Machine-learning estimates, not calculations

ML-estimated HSE06 gives B on Ga's site next to P on Ga's site in zinc-blende GaAs (F-43m) (remark: shallow levels aren't counted) a transition level below conduction band (+1/0) of 0.52 eV.
ML-HSE06 predicts that a lanthanum–copper defect pair (La(Zr)–Cu(Zr)) in ordered Hf0.5Zr0.5O2 (Pc) (an ordered alloy) (remark: shallow levels aren't counted) has a transition level below conduction band (-1/-2) of 4.13 eV.